formula & symmetry & system & method & remark & result \\
\hline
aluminum oxide (Al$_{2}$O$_{3}$) & R$\bar{3}$c & (0001) surface & ML-RPBE & - & E$_{ads}$ of OH (RPBE) 1.28 eV \\
Sr2Pd3InTl4 & P-4m2 & - & ML-r2SCAN & - & estimated energy gap 0.00 eV \\
Ce$_{3}$GeTe$_{2}$ (11$\bar{2}$) & C2/m & - & ML-RPBE & - & ΔE_H (RPBE) -0.15 eV \\
InAs0.5P0.5/In0.75Al0.25As0.875Sb0.125 on InAs(001) & - & - & ML-HSE06 + SOC & this method failed a lab check & valence-band edge of the first layer above that of the second layer -0.16 eV \\
uranium americium oxide (UAm$_{6}$O$_{12}$) & R$\bar{3}$ & neutral O vacancy defect, in the oxygen-rich limit & ML-r2SCAN & - & defect formation energy 4.59 eV \\
β-Al$_{0.25}$In$_{0.25}$Ga$_{1.5}$O$_{3}$/β-(Al$_{x}$In$_{1-x}$)$_{2}$O$_{3}$ (x = 0.75) on β-Al$_{0.5}$In$_{0.5}$GaO$_{3}$(010) & - & - & an ML model of a dielectric-dependent hybrid + SOC & this method failed a lab check & valence-band edge of the first layer above that of the second layer 0.28 eV \\
intermetallic Cs$_{3}$Au & P4/mmm & - & ML-r2SCAN, quasi-harmonic to first order & - & average linear CTE at 300 K (r2SCAN) 29.4 ppm/°C \\
ZnIn2Sb2Br2 & C2221 & - & ML-r2SCAN & - & estimated energy gap 0.80 eV \\
monoclinic AlGa$_{3}$N$_{4}$(010) [wurtzite (11-20)] on cubic Ge(100) & - & - & ML-r2SCAN+rVV10 & this method failed a lab check & work of interfacial separation 1.62 J m⁻² \\
intermetallic Rb$_{3}$Ag$_{3}$Bi$_{2}$ (0001) & R$\bar{3}$m & - & an ML model of the study of adsorption in HSE06+D4 (starting from r2SCAN's structures) & - & O adsorption energy (HSE06+D4) 1.28 eV \\
amorphous Al64La23Y13 oxide & - & - & ML-r2SCAN & a learned potential made the glass & ε$_{s}$ 13.7 \\
yttrium telluride (Y$_{4}$Te$_{3}$) & R$\bar{3}$m & Y and Te on each other's sites, charge: 0 & ML-r2SCAN+rVV10 & - & site-exchange energy for two neighboring atoms 4.17 eV \\
single-layer ZrS$_{2}$ on a RuO$_{2}$(110) electrode & - & - & ML-r2SCAN+rVV10 & - & unrelaxed W$_{sep}$ 0.32 J m⁻² \\
a-Si$_{14}$Sb$_{7}$Te$_{44}$Se$_{35}$ & - & - & ML-r2SCAN+D3 & a learned potential made the glass & estimated bandgap without tail states 1.26 eV \\
C10H12S4 & P-1 & - & ML-r2SCAN+rVV10 & - & shear modulus 5.5 GPa \\
SrMgZnSn2 & I-4m2 & - & ML-r2SCAN & - & shear modulus 18.9 GPa \\